Machine-learning estimates, not calculations

[ML-HSE06] zincblende gallium monoarsenide (space group F-43m), P_As–Sr_Ga: binding energy (positive if they attract) (between neutral defects) = 0.32 eV
[estimated HSE06] 4H-SiC (space group P63mc), B on C's site next to Pd on C's site (remark: shallow levels aren't counted): transition level above valence band (+3/+2) = 0.07 eV
[ML-predicted HSE06] rutile SnO2 (space group P42/mnm), Si on Sn's site next to a vacancy of Sn: binding energy (positive if they attract) (Fermi level at mid-gap) = 1.09 eV
[ML-HSE06] 2H-aluminium nitride, Cl_N–Li_Al (remark: shallow levels aren't counted): transition level above valence band (+1/0) = 0.84 eV
[surrogate HSE06] B3 aluminium arsenide, Cl_As–La_Al (remark: shallow levels aren't counted): transition level above valence band (+1/0) = 1.34 eV
[ML-predicted HSE06] beta-Ga2O3 (space group C2/m), Ta on Ga's site next to a vacancy of Ga (remark: shallow levels aren't counted): transition level above valence band (+1/0) = 1.34 eV
[estimated HSE06] molybdenite (moly disulfide) (space group P6_3/mmc), Ge_Mo–Ta_Mo: binding energy (positive if they attract) (Fermi level at mid-gap) = -0.42 eV
[ML-predicted HSE06] monoclinic zirconium(IV) oxide, N_O–Ni_i: binding energy (positive if they attract) (N_O(+2) + Ni_i(+2) → N_O–Ni_i(+4)) = -0.31 eV
[ML-r2SCAN] Si3N4 (space group P63/m), Se migration by the interstitial mechanism, β-phase, charge +1: migration barrier = 0.4 eV
[ML-estimated HSE06] hexagonal boron nitride, Sc_B–Zr_B: binding energy (positive if they attract) (Fermi level at the conduction band's bottom) = 0.72 eV
[ML-estimated HSE06] α-Al2O3 (space group R-3c), Ca on Al's site next to F on O's site: binding energy (positive if they attract) (Ca_Al(+1) + F_O(+1) → Ca_Al–F_O(+2)) = 0.26 eV
[ML-estimated HSE06] α-quartz germanium(IV) oxide, In_Ge–W_Ge (remark: shallow levels aren't counted): transition level above valence band (+2/+1) = 0.06 eV
[estimated r2SCAN] bulk 2H-tungsten(IV) sulfide, interstitial Si diffusion, charge state -2: migration barrier = 1.19 eV
[surrogate HSE06] indium gallium zinc oxide (space group P2/m), Hf_Ga–Li_Zn, an ordered alloy (remark: shallow levels aren't counted): transition level above valence band (+1/0) = 0.23 eV
[ML-HSE06] diamond (carbon), N_C–Cu_i (remark: shallow levels aren't counted): transition level above valence band (+2/+1) = 0.94 eV
[surrogate HSE06] HfO2 (space group Pca21), Nb on Hf's site next to Si on Hf's site: binding energy (positive if they attract) (Nb_Hf(-3) + Si_Hf(-2) → Nb_Hf–Si_Hf(-5)) = -0.43 eV
[ML-HSE06] zincblende zinc telluride, interstitial Cr diffusion, charge state +1: migration barrier = 0.61 eV
[ML-predicted HSE06] cubic scandium sesquioxide (space group Ia-3), Al_Sc–Se_O (remark: shallow levels aren't counted): transition level above valence band (+2/0) = 1.77 eV
[ML-predicted r2SCAN] bcc columbium, Nb-vacancy-assisted migration of Nb-site N: migration barrier = 1.24 eV
[surrogate r2SCAN] zincblende gallium monophosphide, Ga-vacancy-assisted migration of Ga-site K, charge state -5: migration barrier = 2.34 eV
[ML-HSE06] zincblende boron monoarsenide, interstitial Mn diffusion, charge state +2: migration barrier = 1.85 eV
[surrogate HSE06] wurtzite GaN (space group P63mc), Te on N's site next to interstitial H: binding energy (positive if they attract) (Te_N(+1) + H_i(+1) → Te_N–H_i(+2)) = -0.33 eV
[ML-HSE06] quartz (silicon(IV) oxide) (space group P3_221), F_O–Se_O: binding energy (positive if they attract) (Fermi level at the conduction band's bottom) = 0.93 eV
[ML-predicted r2SCAN] CdTe (space group F-43m), W migration by the interstitial mechanism, zinc-blende, charge +3: migration barrier = 1.03 eV
[ML-r2SCAN] wurtzite beryllium monoxide, O-vacancy-assisted migration of O-site F, charge state +3: migration barrier = 2 eV
[estimated HSE06] InGaAs2 (space group P-4m2), Li migration by the interstitial mechanism, ordered zinc-blende, charge +1: migration barrier = 0.47 eV
[ML-estimated HSE06] InP (space group F-43m), Pt migration by the interstitial mechanism, zinc-blende, charge +1: migration barrier = 0.63 eV
[estimated HSE06] diamond cubic Si (space group Fd-3m), B on Si's site next to interstitial N: binding energy (positive if they attract) (B_Si(-1) + N_i(+1) → B_Si–N_i(0)) = 1.24 eV
[ML-predicted HSE06] rhombohedral LaAlO3 (space group R-3c), Ag on Al's site next to Sn on Al's site (remark: shallow levels aren't counted): transition level above valence band (+3/+2) = 0.01 eV
[ML-r2SCAN] wurtzite zinc monoxide, interstitial F diffusion, charge state +1: migration barrier = 1.36 eV
[estimated r2SCAN] zircon-type hafnium(IV) silicate, interstitial N diffusion, charge state -1: migration barrier = 1.18 eV
[ML-estimated HSE06] hafnium zirconate (space group Pc), In_Zr–Si_Zr, an ordered alloy: binding energy (positive if they attract) (Fermi level at mid-gap) = 0.33 eV